Compound, Method, Interfacial energy [J m-2]
NiSi2 on 4H-SiC(0001), ML-r2SCAN, 1.57
WGe2 on InAs(110), ML-r2SCAN, 1.27
TiGe2–AlGaN2(0001) interface, ML-r2SCAN, 1.07
BaSi–AlGaN2(000-1) interface, ML-r2SCAN, 1.12
Ta2Co–SiGe(110) interface, ML-r2SCAN, 0.55
AuCu–GaP(100) interface, ML-r2SCAN, 0.85
Ni5Ga3–InAlP2(110) interface, ML-r2SCAN, 0.88
TaSn2–6H-SiC(000-1) interface, ML-r2SCAN, 1.74
Lu3Si5–H-terminated diamond(110) interface, ML-r2SCAN, 0.37
Sn4As3–AlAs(110) interface, ML-r2SCAN, 0.73
"YNi5–Si(111) interface, with segregated Mg", ML-r2SCAN, -0.97
W–AlGaAs2(110) interface, ML-r2SCAN, 1.95
La2Sb on InGaAs2(001), ML-r2SCAN, -1.62
K–AlGaN2(000-1) interface, ML-r2SCAN, 1.85
ScNi–InGaP2(001) interface, ML-r2SCAN, -1.09
ErPt3–Ge(111) interface, ML-r2SCAN, 0.23